Within ML-r2SCAN meta-GGA, TiOs on amorphous HfSiO4 (remark: a learned potential made the glass) is found to have a work of adhesion Wad for rigid separation of 2.43 J m⁻².

Within ML-r2SCAN meta-GGA, the a-HfO2–crystalline NbW interface (remark: a learned potential made the glass) is found to have a work of adhesion Wad for rigid separation of 3.01 J m⁻².

Within ML-r2SCAN meta-GGA, the a-Al2O3–crystalline Nb3Ta interface, interfacial oxygen 7 nm⁻² (remark: a learned potential made the glass) is found to have a work of adhesion Wad for rigid separation of 1.75 J m⁻².

the a-HfSiO4–crystalline Ni3Ti interface was studied in ML-r2SCAN meta-GGA (remark: a learned potential made the glass), where its work of adhesion Wad for rigid separation equals 2.29 J m⁻².

the a-HfSiO4–crystalline CuRh interface, interfacial oxygen 4.5 nm⁻² was studied in ML-r2SCAN meta-GGA (remark: a learned potential made the glass), where its work of adhesion Wad for rigid separation equals 1.21 J m⁻².

the a-HfO2–RuTc interface was studied in ML-r2SCAN meta-GGA (remark: a learned potential made the glass), where its work of adhesion Wad for rigid separation equals 2.31 J m⁻².

Within ML-r2SCAN meta-GGA, the a-Al2O3–V3Tl interface (remark: a learned potential made the glass) is found to have a work of adhesion Wad for rigid separation of 0.85 J m⁻².

Within ML-r2SCAN meta-GGA, the a-SiO2–Cr3Zr interface (remark: a learned potential made the glass) is found to have a work of adhesion Wad for rigid separation of 2.32 J m⁻².

the a-ZrO2–largely disordered HfPb interface, interfacial oxygen 4.5 nm⁻² was studied in ML-r2SCAN meta-GGA (remark: a learned potential made the glass), where its work of adhesion Wad for rigid separation equals 3.78 J m⁻².

the a-ZrO2–largely disordered Ir3La interface, interfacial oxygen 2 nm⁻² was studied in ML-r2SCAN meta-GGA (remark: a learned potential made the glass), where its work of adhesion Wad for rigid separation equals 3.51 J m⁻².

the a-HfO2–NiSc interface was studied in ML-r2SCAN meta-GGA (remark: a learned potential made the glass), where its work of adhesion Wad for rigid separation equals 3.50 J m⁻².

Hf3Ta on amorphous Al2O3 was studied in ML-r2SCAN meta-GGA (remark: a learned potential made the glass), where its work of adhesion Wad for rigid separation equals 3.98 J m⁻².

Within ML-r2SCAN meta-GGA, Zr3Sr on amorphous Al2O3 (remark: a learned potential made the glass) is found to have a work of adhesion Wad for rigid separation of 2.52 J m⁻².

Within ML-r2SCAN meta-GGA, the a-Al2O3–Mo3Pd interface (remark: a learned potential made the glass) is found to have a work of adhesion Wad for rigid separation of 1.77 J m⁻².

Within ML-r2SCAN meta-GGA, Os3Ag on amorphous ZrO2 (remark: a learned potential made the glass) is found to have a work of adhesion Wad for rigid separation of 1.12 J m⁻².

Within ML-r2SCAN meta-GGA, the a-ZrO2–Sb3Tl interface (remark: a learned potential made the glass) is found to have a work of adhesion Wad for rigid separation of 0.34 J m⁻².

Within ML-r2SCAN meta-GGA, the a-Al2O3–ReBa interface (remark: a learned potential made the glass) is found to have a work of adhesion Wad for rigid separation of 1.96 J m⁻².

the a-Al2O3–Ti3Mo interface was studied in ML-r2SCAN meta-GGA (remark: a learned potential made the glass), where its work of adhesion Wad for rigid separation equals 3.70 J m⁻².

Within ML-r2SCAN meta-GGA, the a-SiO2–Hf3Al interface (remark: a learned potential made the glass) is found to have a work of adhesion Wad for rigid separation of 2.62 J m⁻².

the a-HfSiO4–crystalline PtTa interface was studied in ML-r2SCAN meta-GGA (remark: a learned potential made the glass), where its work of adhesion Wad for rigid separation equals 2.26 J m⁻².

the a-ZrO2–Si3Ni interface was studied in ML-r2SCAN meta-GGA (remark: a learned potential made the glass), where its work of adhesion Wad for rigid separation equals 1.88 J m⁻².

Within ML-r2SCAN meta-GGA, MgPt on amorphous SiO2 (remark: a learned potential made the glass) is found to have a work of adhesion Wad for rigid separation of 1.25 J m⁻².

the a-ZrO2–TiY interface was studied in ML-r2SCAN meta-GGA (remark: a learned potential made the glass), where its work of adhesion Wad for rigid separation equals 4.59 J m⁻².

Within ML-r2SCAN meta-GGA, the a-Al2O3–Hf3Ni interface, interfacial oxygen 7 nm⁻² (remark: a learned potential made the glass) is found to have a work of adhesion Wad for rigid separation of 2.94 J m⁻².

Within ML-r2SCAN meta-GGA, the a-ZrO2–crystalline Mo3Ta interface, interfacial oxygen 4.5 nm⁻² (remark: a learned potential made the glass) is found to have a work of adhesion Wad for rigid separation of 3.11 J m⁻².

the a-SiO2–crystalline W3TiN4 interface was studied in ML-r2SCAN meta-GGA (remark: a learned potential made the glass), where its work of adhesion Wad for rigid separation equals 0.68 J m⁻².

Within ML-r2SCAN meta-GGA, the a-HfO2–crystalline Ti3MoN4 interface (remark: a learned potential made the glass) is found to have a work of adhesion Wad for rigid separation of 1.86 J m⁻².

Within ML-r2SCAN meta-GGA, Os3Al on amorphous Al2O3 (remark: a learned potential made the glass) is found to have a work of adhesion Wad for rigid separation of 2.07 J m⁻².

the a-HfO2–crystalline V3GaC4 interface, interfacial oxygen 4.5 nm⁻² was studied in ML-r2SCAN meta-GGA (remark: a learned potential made the glass), where its work of adhesion Wad for rigid separation equals 3.08 J m⁻².

Within ML-r2SCAN meta-GGA, crystalline Ti3MoN4 on amorphous ZrO2 (remark: a learned potential made the glass) is found to have a work of adhesion Wad for rigid separation of 2.04 J m⁻².

the a-ZrO2–largely disordered HfSr interface was studied in ML-r2SCAN meta-GGA (remark: a learned potential made the glass), where its work of adhesion Wad for rigid separation equals 4.09 J m⁻².

the a-HfSiO4–crystalline V interface was studied in ML-r2SCAN meta-GGA (remark: a learned potential made the glass), where its work of adhesion Wad for rigid separation equals 2.82 J m⁻².